Estimated by a model fitted to DFT

Ge on In's site next to P on O's site in bixbyite In2O3 was studied in ML-estimated HSE06 (remark: shallow levels aren't counted), where its location of ε(+6/+4) above the valence band edge equals 0.95 eV.
Within ML-predicted HSE06, Li on Hf's site next to interstitial C in HfO2 (Pca21) is found to have a pair binding energy for a Fermi level at mid-gap of 4.51 eV.
Within ML-estimated HSE06, Be on the Ce site paired with a Sn atom occupying a Ce site in cubic CeO2 (remark: shallow levels aren't counted) is found to have a (+2/+1) level measured from the valence band maximum of 0.66 eV.
Within ML-predicted HSE06, a nearest-neighbor pair of Hf in place of one Zn atom and Cd on the Zn site in wurtzite ZnO is found to have a binding energy (attraction positive) for Cd_Zn(0) + Hf_Zn(+2) → Cd_Zn–Hf_Zn(+2) of 0.12 eV.
Within estimated HSE06, a hydrogen interstitial beside lithium substituting for titanium in anatase TiO2 is found to have a neutral binding energy of 2.9 eV.
Within ML-HSE06, a single Al atom replacing C directly beside the N_i defect in diamond (remark: shallow levels aren't counted) is found to have a thermodynamic charge transition level (0/-1) from the valence band of 3.18 eV.
Within ML-estimated HSE06, a complex of P substituting for Si and the Ta_Si substitutional defect at nearest-neighbour separation in silicon is found to have a binding energy (positive if they attract) (Fermi level at mid-gap) of -0.17 eV.
Within surrogate HSE06, a single Ti atom replacing Si and Na substituting for Si on neighbouring sites in beta-Si3N4 is found to have a charge-conserving binding energy for Na_Si(0) + Ti_Si(0) → Na_Si–Ti_Si(0) of 0.52 eV.
Within estimated HSE06, a vacancy on the arsenic site beside tantalum in place of one gallium atom in zinc-blende GaAs (F-43m) is found to have a binding energy of the complex formed via Ta_Ga(+2) + v_As(-1) → Ta_Ga–v_As(+1) of 1.32 eV.
Within ML-predicted HSE06, B on Si's site next to Be on C's site in 4H-SiC (remark: shallow levels aren't counted) is found to have a CBM-referenced depth of ε(+1/0) of 2.56 eV.
One Mo atom in place of a host Al atom and the Fe_i defect on neighbouring sites in α-Al2O3 was studied in surrogate HSE06 (remark: shallow levels aren't counted), where its transition level below conduction band (-2/-3) equals 0.12 eV.
Ti replacing a Sn atom beside As replacing a Sn atom in rutile SnO2 was studied in ML-HSE06, where its binding energy, neutral complex from neutral partners equals 0.16 eV.
Within ML-predicted HSE06, a complex of the Ga_i defect and O on the N sublattice at nearest-neighbour separation in α-GaN is found to have a complex binding energy for total charge 0 of 0.82 eV.
Within estimated HSE06, Ga on Zr's site next to La on Zr's site in Hf0.5Zr0.5O2 in hafnia's polar orthorhombic form, with Hf and Zr in alternate (001) planes is found to have a reaction energy gain for Ga_Zr(-3) + La_Zr(-1) → Ga_Zr–La_Zr(-4) of -0.18 eV.
Within ML-estimated HSE06, interstitial Cr next to interstitial Ga in β-Ga2O3 (remark: shallow levels aren't counted) is found to have a thermodynamic charge transition level (+3/+1) from the valence band of 3.46 eV.
Zr substituting for Al next to Cl at a site normally held by N in wurtzite AlN was studied in surrogate HSE06, where its stabilization energy of the pair in Cl_N(+1) + Zr_Al(0) → Cl_N–Zr_Al(+1) equals 1.56 eV.